# Learned estimates of DFT results for real and hypothetical materials (not simulated directly)

Calculations on amorphous 31.2B₂O₃–34.7MgO–26.4SiO₂–7.6P₂O₅ (mol%) with ML-r2SCAN+rVV10 (remark: a learned potential made the glass) yield a formation energy per atom of -2.72 eV/atom.
With ML-r2SCAN meta-GGA, we obtain for amorphous Co₆₈B₂₇P₅ (remark: a learned potential made the glass) a formation energy per atom of -0.04 eV/atom.
Calculations on amorphous Sb₂₁As₁₈Si₆Se₅₅ with ML-r2SCAN+rVV10 (remark: a learned potential made the glass) yield a formation energy per atom of -0.15 eV/atom.
With ML-r2SCAN+rVV10, we obtain for amorphous 54.2GeO₂–20.5In₂O₃–25.3ZnO (mol%) (remark: a learned potential made the glass) a formation energy per atom of -1.73 eV/atom.
Calculations on amorphous Te65Si27Ge8 oxide with ML-r2SCAN+rVV10 (remark: a learned potential made the glass) yield a formation energy per atom of -1.61 eV/atom.
With ML-r2SCAN+rVV10, we obtain for amorphous Zr28Te49S23 (remark: a learned potential made the glass) a formation energy per atom of -0.73 eV/atom.
Calculations on amorphous 33.3In₂O₃–45.3SiO₂–21.3WO₃ (mol%) with ML-r2SCAN+rVV10 (remark: a learned potential made the glass) yield a formation energy per atom of -2.29 eV/atom.
Calculations on amorphous Ta52Ga41Si7 oxide with ML-r2SCAN+rVV10 (remark: a learned potential made the glass) yield a formation energy per atom of -2.65 eV/atom.
With ML-r2SCAN+rVV10, we obtain for amorphous 49.7TiO₂–21.2La₂O₃–29.1HfO₂ (mol%) (remark: a learned potential made the glass) a formation energy per atom of -3.63 eV/atom.
Calculations on amorphous Ge₅₃Se₃₉Te₈ with ML-r2SCAN+rVV10 (remark: a learned potential made the glass) yield a formation energy per atom of -0.06 eV/atom.
With ML-r2SCAN+rVV10, we obtain for amorphous 83.7SnO₂–8.1In₂O₃–8.1Al₂O₃ (mol%) (remark: a learned potential made the glass) a formation energy per atom of -1.92 eV/atom.
With ML-r2SCAN+rVV10, we obtain for amorphous 87.6SiO₂–8.1Ta₂O₅–4.3GeO₂ (mol%) (remark: a learned potential made the glass) a formation energy per atom of -2.93 eV/atom.
Calculations on amorphous Sr₃₁Se₃₆Te₃₃ with ML-r2SCAN+rVV10 (remark: a learned potential made the glass) yield a formation energy per atom of -0.89 eV/atom.
With ML-r2SCAN+rVV10, we obtain for amorphous Ge20Si7Te66Se7 (remark: a learned potential made the glass) a formation energy per atom of 0.03 eV/atom.
With ML-r2SCAN+rVV10, we obtain for amorphous 40ZnO–33SnO₂–27MgO (mol%) (remark: a learned potential made the glass) a formation energy per atom of -1.96 eV/atom.
With ML-r2SCAN+rVV10, we obtain for amorphous 72.5HfO₂–23.8SiO₂–3.6P₂O₅ (mol%) (remark: a learned potential made the glass) a formation energy per atom of -3.43 eV/atom.
With ML-r2SCAN+rVV10, we obtain for amorphous 77SnO₂–15WO₃–8TiO₂ (mol%) (remark: a learned potential made the glass) a formation energy per atom of -1.92 eV/atom.
With ML-r2SCAN+rVV10, we obtain for amorphous In35Sb23Se42 (remark: a learned potential made the glass) a formation energy per atom of -0.33 eV/atom.
Calculations on amorphous Y54Ga46 oxide with ML-r2SCAN+rVV10 (remark: a learned potential made the glass) yield a formation energy per atom of -3.02 eV/atom.
With ML-r2SCAN meta-GGA, we obtain for amorphous Ta₈₃B₈Ir₉ (remark: a learned potential made the glass) a formation energy per atom of -0.05 eV/atom.
With ML-r2SCAN+rVV10, we obtain for amorphous 48.4TiO₂–24.2Al₂O₃–27.3HfO₂ (mol%) (remark: a learned potential made the glass) a formation energy per atom of -3.38 eV/atom.
With ML-r2SCAN meta-GGA, we obtain for amorphous Fe84B10C6 (remark: a learned potential made the glass) a formation energy per atom of 0.12 eV/atom.
With ML-r2SCAN+rVV10, we obtain for amorphous 53Bi₂O₃–17Al₂O₃–17P₂O₅–13B₂O₃ (mol%) (remark: a learned potential made the glass) a formation energy per atom of -2.02 eV/atom.
With ML-r2SCAN meta-GGA, we obtain for amorphous Fe₅₀B₂₁Ta₂₉ (remark: a learned potential made the glass) a formation energy per atom of -0.01 eV/atom.
Calculations on amorphous Zr₉₂P₈ with ML-r2SCAN meta-GGA (remark: a learned potential made the glass) yield a formation energy per atom of -0.13 eV/atom.
With ML-r2SCAN+rVV10, we obtain for amorphous As40In30Se30 (remark: a learned potential made the glass) a formation energy per atom of -0.26 eV/atom.
Calculations on amorphous C₅₀H₃₉Si₁₁ (density 1.929 g/cm³) with ML-r2SCAN+rVV10 (remark: a learned potential made the glass) yield a formation energy per atom of 0.18 eV/atom.
Calculations on amorphous Si₀.₈₁Al₀.₁₃Ca₀.₀₆O₀.₈₄₂N₀.₆₈₉ with ML-r2SCAN+rVV10 (remark: a learned potential made the glass) yield a formation energy per atom of -2.09 eV/atom.
Calculations on amorphous Ba₅₈Si₂₄N₁₃Y₅ with ML-r2SCAN meta-GGA (remark: a learned potential made the glass) yield a formation energy per atom of -0.53 eV/atom.
With ML-r2SCAN+rVV10, we obtain for amorphous C₄₅H₃₃Si₂₂ (density 1.668 g/cm³) (remark: a learned potential made the glass) a formation energy per atom of 0.17 eV/atom.
Calculations on amorphous Co₇₈Zr₁₇Si₅ with ML-r2SCAN meta-GGA (remark: a learned potential made the glass) yield a formation energy per atom of -0.06 eV/atom.
With ML-r2SCAN+rVV10, we obtain for amorphous Sn₄Se₉₆ (remark: a learned potential made the glass) a formation energy per atom of 0.06 eV/atom.